# Machine-learning estimates for possibly hypothetical materials

K2U2O7 (potassium diuranate) [C2/m, monoclinic] by ML-r²SCAN+U -> average volume per atom 17.5 A^3/atom
LiAgNpCl6 [P-31c, trigonal] by ML-r²SCAN+rVV10 shifted to the HSE06 gap -> photovoltaic efficiency limit of a 0.5 μm film from direct optical transitions 3.4 %
Cd2GeAs4(101) [Pnma, orthorhombic] by ML-r²SCAN+rVV10 -> azimuthally averaged tensile surface stress 0.25 N/m
Mn2Rh4Si5O18 [Cccm, orthorhombic] by ML-r²SCAN+U -> Weiss temperature -15 K
Ge3Al8 [C2/m, monoclinic] by ML-DFT-r2SCAN -> ε_2 at 2 eV excluding the intraband (Drude) term 35.9
CaCo2SiP [I4mm] by ML-DFT-r2SCAN -> d ln M/d ln V 4.15
Nb10VAg3O4F56 [P-1, triclinic] by ML-r²SCAN+rVV10 -> m_e* (DOS) 14.5 m_0
VMgPt2 [I4/mmm, tetragonal] by ML-DFT-r2SCAN -> largest spin magnetic moment in an atom-centered sphere 1.68 μ_B